All values below are estimates from a machine-learned model of what the named method would give, not calculations or measurements. Some random noise has been added.

Turning to ThO2(111) (fluorite structure) coated with TiN(001), with 5.3 atoms/nm² of S at the boundary (remark: this method failed a lab check: a work of adhesion's change between two substrates), the ML-predicted r2SCAN+rVV10 film-substrate work of separation (including relaxation, with the impurity remaining on the surface where it is more stable) amounts to 0.5 J/m².
Applied to the Sb(0001)/K2NiF4-type Sr2TiO4(001) boundary decorated with an amount of H equivalent to 1 ML (remark: this method failed a lab check: a work of adhesion's change between two substrates), ML-predicted r2SCAN+rVV10 gives the work of separation (relaxed, with the impurity staying on whichever surface gives the lower energy) as about 0.5 J/m2.
What does ML-predicted r2SCAN+rVV10 give for the interfacial work of separation (both surfaces relaxed, impurity retained by the one that binds it more strongly) of FeSi-type CoSi(110) coated with Au(001), with 0.40 ML of S at the boundary (remark: this method has passed no lab check, and failed one on pairs that react)? 1.11 J/m².
Next is spinel-type ZnAl2O4(001) covered first with 4.6e14 atoms/cm² of H and then with Rh(001) (remark: not checked against measurements), where ML-predicted r2SCAN puts the relaxed work of separation (impurity left on the energetically preferred surface) at 0.8 J/m2.
The work of separation obtained with ML-predicted r2SCAN for Pt(001) on rock salt-type KCl(110) with a sheet density of 1.2e15 P atoms per cm² where the two meet (remark: not checked against measurements) is 0.1 J/m2.
Property: relaxed separation work; system: the In(101)-on-aluminium diboride-type ScB2(10-11) interface carrying 9.6 atoms of F per square nanometre (remark: not checked against measurements); ML-predicted r2SCAN value: 0.1 J/m2.
For Ag(111) bonded to LaGaO3(010) (orthorhombic perovskite structure) with P at 0.38 monolayer coverage in between (remark: not checked against measurements), the ML-predicted r2SCAN impurity-modified work of separation is about 0.9 J/m².
